Machine-learning estimates, not calculations

Q: What does ML-predicted r2SCAN give for F(C) diffusing via V(C) in TiC (Fm-3m) (rock-salt)?
A: The migration barrier is 3.4 eV.

Q: What does ML-estimated r2SCAN give for the +1 state of diffusing B interstitials in wurtzite AlN?
A: The migration enthalpy is 1.25 eV.

Q: What does ML-predicted HSE06 give for Cl on C's site next to N on C's site in cubic diamond (C) (remark: shallow levels aren't counted)?
A: The transition level for +2/+1 relative to the VBM is 1.88 eV.

Task: estimate the ML-HSE06 result for an extra Fe atom between lattice sites immediately neighbouring a single W atom replacing Hf in HfO2 (Pca21) (remark: shallow levels aren't counted).
Answer: (-6/-8) level measured from the valence band maximum 6.05 eV

Q: What does ML-estimated HSE06 give for the nearest-neighbour pair of an extra Co atom between lattice sites and an extra O atom between lattice sites in diamond cubic Si (Fd-3m)?
A: The pair binding energy for a Fermi level at mid-gap is 0.41 eV.

Q: What does surrogate r2SCAN give for Mo in interstitial configuration, q = 0 in WS2 (P63/mmc) (bulk 2H)?
A: The rate-limiting migration barrier is 1.37 eV.

Task: estimate the ML-HSE06 result for Cl on N's site next to interstitial O in cubic BN.
Answer: binding energy with the Fermi level at the conduction band's bottom 2.41 eV

Q: What does estimated HSE06 give for a complex of Zr occupying one Si site and Y at a site normally held by Si at nearest-neighbour separation in β-Si3N4 (P63/m)?
A: The equilibrium binding energy at mid-gap is 0.04 eV.

Q: What does estimated HSE06 give for a Co atom at an interstitial site beside Re replacing a Hf atom in HfSiO4 (I41/amd) (remark: shallow levels aren't counted)?
A: The thermodynamic -4/-5 level above the valence band is 7.18 eV.

Task: estimate the estimated HSE06 result for one B atom in place of a host Si atom in the first coordination shell of the Se_O substitutional defect in α-quartz SiO2 (P3221) (remark: shallow levels aren't counted).
Answer: +1/0 ionization level above the VBM 2.5 eV

Task: estimate the estimated HSE06 result for O at a N site paired with interstitial Ga in wurtzite GaN.
Answer: pair binding energy (O_N(+1) + Ga_i(+3) → O_N–Ga_i(+4)) -1.9 eV

Task: estimate the estimated HSE06 result for the nearest-neighbour configuration of Ag substituting for Si and interstitial C in 4H-SiC (P63mc).
Answer: binding energy with the Fermi level at mid-gap 2.81 eV

Task: estimate the ML-predicted HSE06 result for Nb on the Zn sublattice as a nearest neighbour of substitutional Si on the Ga site in InGaZnO4 (P2/m) (an ordered alloy).
Answer: binding energy with the Fermi level at the conduction band's bottom -0.19 eV

Task: estimate the ML-r2SCAN result for the +2 state of Ti in interstitial configuration in cuprite Cu2O.
Answer: rate-limiting migration barrier 0.65 eV

Q: What does surrogate r2SCAN give for the +2 state of C on the Se site paired with a Se vacancy in ZnSe (F-43m) (zinc-blende)?
A: The migration barrier is 1.68 eV.

Task: estimate the ML-estimated r2SCAN result for Ti on interstitial sites in the +2 charge state in litharge-type SnO.
Answer: migration barrier 1.04 eV

Q: What does ML-HSE06 give for a N_i interstitial beside a Re atom occupying a Hf site in HfZrO4 (Pc) (an ordered alloy)?
A: The binding energy (positive if they attract) (Re_Hf(-2) + N_i(-1) → Re_Hf–N_i(-3)) is 0.25 eV.

Q: What does estimated HSE06 give for substitutional Nb on the Al sublattice next to Re on the La site in rhombohedral perovskite LaAlO3?
A: The binding energy for E_F pinned at mid-gap is 0.12 eV.

Task: estimate the ML-HSE06 result for a complex of Fe on the Al site and a N_O substitution in α-Al2O3.
Answer: binding energy (positive if they attract) (Fe_Al(0) + N_O(+2) → Fe_Al–N_O(+2)) 0.81 eV

Q: What does surrogate HSE06 give for Se on the F site paired with a F vacancy, q = 0 in YF3 (orthorhombic)?
A: The migration barrier is 1.38 eV.

Task: estimate the ML-predicted r2SCAN result for In migration by the vacancy mechanism in ZrN (Fm-3m) (rock-salt, on Zr's site, paired with a vacancy of Zr).
Answer: migration barrier 3.67 eV

Q: What does ML-predicted HSE06 give for a Be_In substitution next to titanium replacing an indium atom in ZB InP?
A: The binding energy evaluated at the valence band's top is 0.26 eV.

Q: What does estimated r2SCAN give for S migration by the interstitial mechanism in LiTaO3 (R3c) (rhombohedral, charge -2)?
A: The migration barrier is 1.23 eV.

Q: What does ML-HSE06 give for Li substituting for Mo in the first coordination shell of Zn occupying one Mo site in bulk 2H-MoS2?
A: The equilibrium binding energy at the valence band's top is 1.33 eV.